Machine-learning estimates, not calculations

m-HfO2, arsenic-nitrogen pair (As_Hf–N_i) by ML-estimated DFT-HSE06 (remark: shallow levels aren't counted) -> transition level above valence band (0/-2) 3.44 eV